Estimated by a model fitted to DFT

Crystal, Functional, Remark, Ideal work of separation [J m⁻²]
IrSi(011) (Pnma)/Re(0001) (P63/mmc) junction, ML-predicted r2SCAN+rVV10, -, 4.01
Nd(0001) (P63/mmc)/BaAg5(11-21) (P6/mmm) junction, ML-predicted r2SCAN+rVV10, -, 1.83
TiSi2(010) (Fddd)/In4Sn3O12(001) (P-1) junction, ML-predicted r2SCAN+rVV10, this method failed a lab check: work of separation, 2.48
AlPO4(0001) (P3121)/Rb2HgO2(101) (I4/mmm) junction, ML-predicted r2SCAN+rVV10, -, 0.57
P2/c ZnWO4(110) on P-3m1 Nd2O3(0001), ML-predicted r2SCAN+rVV10, -, 1.55
I4/mmm Pt2Si(100) on Pnnm InS(100), ML-predicted r2SCAN+rVV10, this method failed a lab check: work of separation, 1.08
HoMg(100) (Pm-3m)/MnAs(10-10) (P63/mmc) junction, ML-predicted r2SCAN+rVV10, -, 2.67
HfRu(111) (Pm-3m)/SrPd2(100) (Fd-3m) junction, ML-predicted r2SCAN+rVV10, -, 3.04
Zr5Ge3(10-10) (P63/mcm)/La(0001) (P63/mmc) junction, ML-predicted r2SCAN+rVV10, -, 2.53
Nb3Ge(100) (Pm-3n)/Ag2O(100) (Pn-3m) junction, ML-predicted r2SCAN+rVV10, this method failed a lab check: work of separation, 4.68
CuS(0001) (P63/mmc)/Ru7B3(0001) (P63mc) junction, ML-predicted r2SCAN+rVV10, -, 3.25
NiGe(001) (Pnma)/ZrSe3(001) (P21/m) junction, ML-predicted r2SCAN+rVV10, this method failed a lab check: work of separation, 0.68
KMgF3(110) with a CoAl(110) overlayer, ML-predicted r2SCAN+rVV10, this method failed a lab check: a work of adhesion's change between two substrates, 0.55
RuSb2(010) (Pnnm)/Mg3Nb6O11(01-12) (P-3m1) junction, ML-predicted r2SCAN+rVV10, -, 1.41
P63/mmc MoSe2(0001) on P4/nmm ThOS(001), ML-predicted r2SCAN+rVV10, -, 0.29
P6322 Ni3N(11-21) on F-43m CdS(110), ML-predicted r2SCAN+rVV10, this method failed a lab check: work of separation, 1.6